| formula | symmetry | system | method | lattice thermal conductivity κ_pure of isotopically pure material [W m-1 K-1] |
|---|---|---|---|---|
| ZnNiW2O8 | P1, No. 1 | at 300 K | ML-r2SCAN+U | 4 |